# Output of a DFT surrogate for known or invented materials (not first-principles results)

Compound & Method & Remark & Formation energy [eV/atom] \\
\hline
a-Zr$_{15}$C$_{52}$N$_{6}$H$_{27}$ (density 1.848 g/cm³) & ML-r²SCAN+rVV10 & a learned potential made the glass & -0.15 \\
amorphous 42.1ZnO-17Ga$_{2}$O$_{3}$-22.2HfO$_{2}$-18.7MgO (mol%) & ML-r²SCAN+rVV10 & a learned potential made the glass & -2.40 \\